Values estimated by a neural network (not simulated directly)

## XeF4 (10-2) grown on HgCdTe2 (100) [zincblende (110)]
ML-r²SCAN+rVV10 results
remark: this method failed a lab check
work of separation W_sep: 1.06 J/m^2

## CaF2 (110) grown on Bi2Sn2O7 (110)
ML-r²SCAN+rVV10 results
remark: this method failed a lab check
work of separation W_sep: 0.72 J/m^2

## P42/mnm MgF2(100) on P6/mmm CrSn(10-10)
ML-r²SCAN+rVV10 results
remark: this method failed a lab check
work of separation W_sep: 0.48 J/m^2

## WC (10-10) grown on PbTe (110)
ML-r²SCAN+rVV10 results
remark: this method failed a lab check
work of separation W_sep: 1.08 J/m^2

## Fm-3m TaN(100) on P-43m Cu3TaSe4(110)
ML-r²SCAN+rVV10 results
remark: this method failed a lab check
work of separation W_sep: 1.09 J/m^2

## PdTe (10-10) grown on InSe (0001) (P-6m2)
ML-r²SCAN+rVV10 results
remark: this method failed a lab check
work of separation W_sep: 0.25 J/m^2

## CsF (100) grown on InF3 (10-14), fit 2
ML-r²SCAN+rVV10 results
remark: this method failed a lab check
work of separation W_sep: 0.58 J/m^2

## Co2Si (100) grown on CaZrO3 (001)
ML-r²SCAN+rVV10 results
remark: this method failed a lab check
work of separation W_sep: 2.12 J/m^2